These calculated values have been blurred a little, so none is exact

When a Cl dopant on an O site neighboring a Ge dopant on an Al site (ClO–GeAl) in alpha-aluminum(III) oxide (R-3c, #167) is calculated with approximate hybrid DFT (HSE06), the binding energy (positive if they attract) (between neutral defects) is 4.24 eV.
We ran approximate hybrid DFT (HSE06) on Zr on Hf's site next to a vacancy of Hf in monoclinic HfO2 (P21/c) (remark: Zr_Hf–v_Hf(-4) may not be converged; v_Hf(-4) may not be converged) and found that its binding energy (positive if they attract) (Zr_Hf(0) + v_Hf(-4) → Zr_Hf–v_Hf(-4)) is 0.05 eV.
We ran approximate hybrid DFT (HSE06) on a C dopant on an As site neighboring a H interstitial (C_As–H_i) in cubic aluminium arsenide and found that its binding energy (positive if they attract) (C_As(-1) + H_i(-1) → C_As–H_i(-2)) is -0.1 eV.
We ran approximate hybrid DFT (HSE06) on an Al dopant on a Hf site neighboring an Y dopant on a Hf site (AlHf–YHf) in ordered Hf0.5Zr0.5O2 (Pc, #7) (atomically ordered alloy) (remark: the host may rearrange around Al_Hf–Y_Hf(0)) and found that its binding energy (positive if they attract) (Al_Hf(0) + Y_Hf(0) → Al_Hf–Y_Hf(0)) is 1.59 eV.
When an O interstitial neighboring an O interstitial (O_i–O_i) in β-trisilicon tetranitride is calculated with approximate hybrid DFT (HSE06) (remark: O_i–O_i can rearrange into a lower defect; the host may rearrange around O_i(-2)), the binding energy (positive if they attract) (O_i(-2) + O_i(0) → O_i–O_i(-2)) is 1.85 eV.
We ran approximate hybrid DFT (HSE06) on a Ca dopant on an Al site neighboring a Zn dopant on an Al site (CaAl–ZnAl) in wurtzite aluminium nitride and found that its binding energy (positive if they attract) (Ca_Al(+1) + Zn_Al(0) → Ca_Al–Zn_Al(+1)) is 0.61 eV.
We ran approximate hybrid DFT (HSE06) on Sn at a substitutional site neighboring a C interstitial (Sn_Si–C_i) in diamond cubic elemental silicon (Fd-3m, #227) and found that its binding energy (positive if they attract) (Sn_Si(0) + C_i(-1) → Sn_Si–C_i(-1)) is -0.04 eV.
We ran approximate hybrid DFT (HSE06) on a Zr dopant on a Si site neighboring a H interstitial (Zr_Si–H_i) in alpha-quartz silicon(IV) oxide (P3_221, #154) and found that its binding energy (positive if they attract) (between neutral defects) is 0.71 eV.
When F on O's site next to Y on La's site in hexagonal La2O3 (P-3m1) is calculated with approximate hybrid DFT (HSE06), the binding energy (positive if they attract) (F_O(-1) + Y_La(0) → F_O–Y_La(-1)) is 0.09 eV.
We ran approximate hybrid DFT (HSE06) on a F dopant on an O site neighboring a vacancy on the Hf sublattice (FO–VHf) in zircon-type hafnium(IV) silicate (remark: the host may rearrange around F_O–v_Hf(+2); a lower state of F_O–v_Hf(+2) may be missing; the host may rearrange around v_Hf(+1)) and found that its binding energy (positive if they attract) (F_O(+1) + v_Hf(+1) → F_O–v_Hf(+2)) is 1.1 eV.
We ran approximate hybrid DFT (HSE06) on a Mn dopant on a Ga site neighboring a H interstitial (Mn_Ga–H_i) in hexagonal gallium mononitride and found that its binding energy (positive if they attract) (Mn_Ga(-1) + H_i(+1) → Mn_Ga–H_i(0)) is 1.18 eV.
When Al on Ge's site next to Si on Ge's site in α-quartz GeO2 (P3121) is calculated with approximate hybrid DFT (HSE06), the binding energy (positive if they attract) (Al_Ge(-1) + Si_Ge(0) → Al_Ge–Si_Ge(-1)) is -0.36 eV.
When the Bi–vacancy pair (E center) (BiGe–VGe) in diamond-cubic germanium is calculated with approximate hybrid DFT (HSE06), the binding energy (positive if they attract) (Bi_Ge(+1) + v_Ge(-4) → Bi_Ge–v_Ge(-3)) is 1.89 eV.
We ran approximate hybrid DFT (HSE06) on a Be dopant on a Ga site neighboring a F dopant on an O site (BeGa–FO) in monoclinic gallium sesquioxide and found that its binding energy (positive if they attract) (Be_Ga(0) + F_O(+1) → Be_Ga–F_O(+1)) is 0.52 eV.
We ran approximate hybrid DFT (HSE06) on an O dopant on a N site neighboring a Si dopant on a B site (ON–SiB) in h-boron nitride (remark: O_N–Si_B(-2) may not be converged) and found that its binding energy (positive if they attract) (O_N(-1) + Si_B(-1) → O_N–Si_B(-2)) is 1.91 eV.
We ran approximate hybrid DFT (HSE06) on N on O's site next to O on N's site in Si2N2O (Cmc21) and found that its binding energy (positive if they attract) (between neutral defects) is 3.75 eV.
We ran approximate hybrid DFT (HSE06) on Ag on Zn's site next to Na on Zn's site in zinc-blende ZnS (F-43m) and found that its binding energy (positive if they attract) (Fermi level at mid-gap) is -0.44 eV.